Estimated by a model fitted to DFT

[surrogate r2SCAN+rVV10] tetragonal Ni3P (110)/cubic BaS (100) interface (remark: this method failed a lab check: work of separation): work of separation per unit area = 0.9 J m-2